Estimates for ideal, clean interfaces

When tetragonal Cu2CdSiTe4(001) covered by orthorhombic V2B3(010) is calculated with ML-estimated r²SCAN+rVV10 (remark: this method failed a lab check: work of separation), the work of separation is 1.95 J/m². When the Au(001)/Ti-terminated Ti2AlC(0001) interface is calculated with ML-estimated r²SCAN+rVV10 (remark: this method has passed no lab check, and failed one on pairs that react), the work of separation is 4.38 J/m². When hexagonal TaB2(10-11) covered by body-centered cubic V(100) is calculated with ML-estimated r²SCAN+rVV10, the work of separation is 4.37 J/m². We ran ML-estimated r²SCAN+rVV10 on hexagonal Ti2GaC(0001) covered by B2 HoHg(111) and found that its work of separation is 3.07 J/m². We ran ML-estimated r²SCAN+rVV10 on Fm-3m LaMg3(110) on P-3m1 Mg3Nb6O11(11-20) (remark: this method failed a lab check: work of separation) and found that its work of separation is 2.26 J/m². We ran ML-estimated r²SCAN+rVV10 on layered perovskite Ca3Ti2O7(110) covered by face-centered cubic Pd(100) (remark: this method failed a lab check: work of separation) and found that its work of separation is 1.06 J/m². We ran ML-estimated r²SCAN+rVV10 on tetragonal Mo2N(001) covered by tetragonal NbPd3(001) and found that its work of separation is 4.13 J/m². We ran ML-estimated r²SCAN+rVV10 on hexagonal Nb3S4(11-20) covered by β-Co(110) and found that its work of separation is 1.91 J/m². When tetragonal KGa3(112) covered by cubic LaSe(100) is calculated with ML-estimated r²SCAN+rVV10 (remark: this method failed a lab check: work of separation), the work of separation is 1.14 J/m². When Fddd TiSi2(010) on P-3m1 Ni2In3(01-11) is calculated with ML-estimated r²SCAN+rVV10, the work of separation is 2.14 J/m². We ran ML-estimated r²SCAN+rVV10 on cubic LaRu2(111) covered by hexagonal Ti(0001) and found that its work of separation is 3.27 J/m². When Im-3m W(110) on Fm-3m Cu(100) is calculated with ML-estimated r²SCAN+rVV10, the work of separation is 4.52 J/m². We ran ML-estimated r²SCAN+rVV10 on B3 BeTe(100) covered by hexagonal AuSn(10-10) (remark: this method failed a lab check: work of separation) and found that its work of separation is 0.89 J/m². We ran ML-estimated r²SCAN+rVV10 on Fd-3m Ge(110) on P-3m1 CaZn2As2(10-11) and found that its work of separation is 0.75 J/m². When scheelite-type SrZnF4(112) covered by cubic Mo3Ga(110) is calculated with ML-estimated r²SCAN+rVV10 (remark: this method failed a lab check: work of separation), the work of separation is 1.57 J/m². We ran ML-estimated r²SCAN+rVV10 on orthorhombic P(010) covered by hexagonal Ta2AlC(0001) (remark: this method failed a lab check: work of separation) and found that its work of separation is 3.07 J/m². When B32 LiGa(110) covered by cubic TiN(100) is calculated with ML-estimated r²SCAN+rVV10, the work of separation is 1.16 J/m². We ran ML-estimated r²SCAN+rVV10 on Fd-3m ScNi2(111) on P3121 GaPO4(0001) (remark: this method failed a lab check: work of separation) and found that its work of separation is 3.75 J/m². We ran ML-estimated r²SCAN+rVV10 on trigonal Mg3Sb2(0001) covered by D03 LaMg3(111) (remark: this method failed a lab check: work of separation) and found that its work of separation is 1.41 J/m². When the Sc(0001)/ZrO2-terminated BaZrO3(001) interface is calculated with ML-estimated r²SCAN+rVV10 (remark: this method failed a lab check: a work of adhesion's change between two substrates), the work of separation is 1.83 J/m². We ran ML-estimated r²SCAN+rVV10 on orthorhombic CdP2(110) covered by hexagonal Nb2GaC(0001) (remark: this method failed a lab check: work of separation) and found that its work of separation is 2.9 J/m². When P-3m1 PtSe2(0001) on Pmc21 InGaN2(110) [wurtzite (10-10)] is calculated with ML-estimated r²SCAN+rVV10 (remark: this method failed a lab check: work of separation), the work of separation is 0.59 J/m². We ran ML-estimated r²SCAN+rVV10 on I4/mcm BaTe2(112) on C2/m HgCdO2(11-1) and found that its work of separation is 1.01 J/m². We ran ML-estimated r²SCAN+rVV10 on P63/mmc V2GaC(0001) on P21/m PbTi3O7(001) (remark: this method failed a lab check: work of separation) and found that its work of separation is 2.98 J/m².